Machine-learning estimates for known or invented materials (not first-principles results):

[ML-r2SCAN meta-GGA] Cu2AuSi [Pnma]: density = 10 g/cm³